Machine-learning estimates, not calculations

At the surrogate DFT-HSE06 level, Se at the N position neighboring W at the Al position in 2H-AlN shows a pairing energy for Se_N^• + W_Al^•• → (Se_N-W_Al)^••• (energy cost of separating the pair) of -0.9 eV.

At the ML-predicted DFT-HSE06 level, C on Si's site next to Zr on Si's site in beta-Si3N4 (P63/m) (remark: shallow levels aren't counted) shows a (0/+) donor level above the valence band of 0.74 eV.